Rough figures, taken from calculations and perturbed at random

Task: estimate the approximate HSE06 result for the vacancy–Ca complex (V$_\text{O}$–Ca$_\text{Al}$) in alpha-Al$_{2}$O$_{3}$ (R$\bar{3}$c).
Answer: transition level above valence band (+1/0) 4.1 eV

Task: estimate the approximate HSE06 result for Nb on Hf's site next to interstitial N in monoclinic HfO2 (P21/c) (remark: Nb_Hf–N_i can rearrange into a lower defect).
Answer: transition level above valence band (+4/+3) 1.16 eV

Task: estimate the approximate HSE06 result for the P–P complex (P$_\text{N}$–P$_\text{N}$) in GaN.
Answer: transition level above valence band (+2/0) 1.06 eV

Task: estimate the approximate HSE06 result for C on Si's site next to interstitial H in 3C-SiC (F-43m).
Answer: binding energy (positive if they attract) (Fermi level at the valence band's top) 1.39 eV

Task: estimate the approximate HSE06 result for the Si–O complex (Si$_\text{N}$–O$_\text{N}$) in beta-Si$_{3}$N$_{4}$.
Answer: transition level above valence band (+2/0) 2.31 eV

Q: What does approximate HSE06 give for the Zn–W complex (Zn$_\text{In}$–W$_\text{In}$) in cubic In$_{2}$O$_{3}$?
A: The binding energy (positive if they attract) (Fermi level at the conduction band's bottom) is 1.59 eV.

Task: estimate the approximate HSE06 result for the Ni–Se complex (Ni$_\text{i}$–Se$_\text{Si}$) in Si.
Answer: binding energy (positive if they attract) (Se_Si(0) + Ni_i(0) → Se_Si–Ni_i(0)) 0.54 eV

Task: estimate the approximate HSE06 result for the Te–C complex (Te$_\text{As}$–C$_\text{As}$) in AlAs.
Answer: binding energy (positive if they attract) (C_As(-1) + Te_As(+1) → C_As–Te_As(0)) 0.2 eV

Task: estimate the approximate HSE06 result for interstitial H next to interstitial N in wurtzite AlN (P63mc).
Answer: transition level above valence band (+2/+1) 0.5 eV

Q: What does approximate HSE06 give for Ti on Zr's site next to Y on Zr's site in monoclinic ZrO2 (P21/c)?
A: The transition level above valence band (-1/-2) is 3.8 eV.

Q: What does approximate HSE06 give for the H–vacancy complex (H$_\text{i}$–V$_\text{O}$) in rhombohedral perovskite AlLaO$_{3}$ (remark: the atom fills the vacancy)?
A: The binding energy (positive if they attract) (v_O(0) + H_i(+1) → v_O–H_i(+1)) is 4.03 eV.

Q: What does approximate HSE06 give for the P–P complex (P$_\text{Te}$–P$_\text{Te}$) in CdTe (remark: the host may rearrange around P_Te–P_Te(0))?
A: The binding energy (positive if they attract) (between neutral defects) is 0.83 eV.